β-Ga1.75Al0.25O3/β-Ga2O3 heterostructure, strained to β-Al0.5Ga1.5O3 (001) by an ML model of a dielectric-dependent hybrid + spin-orbit coupling (remark: this method failed a lab check) -> conduction-band offset (β-Ga2O3 minus β-Al0.25Ga1.75O3) -0.19 eV
PbTiO3/AgNbO3 heterostructure, strained to Ba0.5Pb0.5TiO3 (001) by an ML model of a dielectric-dependent hybrid + spin-orbit coupling (remark: this method failed a lab check) -> conduction-band offset (AgNbO3 minus PbTiO3) -0.45 eV
NaSbO3/SrTi0.5Sn0.5O3 heterostructure, strained to NdScO3 (001) by an ML model of a dielectric-dependent hybrid + spin-orbit coupling (remark: this method failed a lab check) -> conduction-band offset (SrSn0.5Ti0.5O3 minus NaSbO3) 2.60 eV
β-Ga1.75Al0.25O3/β-Al0.75In0.5Ga0.75O3 heterostructure, strained to β-Al0.5Ga1.5O3 (010) by an ML model of a dielectric-dependent hybrid + spin-orbit coupling (remark: this method failed a lab check) -> conduction-band offset (β-Al0.75In0.5Ga0.75O3 minus β-Al0.25Ga1.75O3) -0.36 eV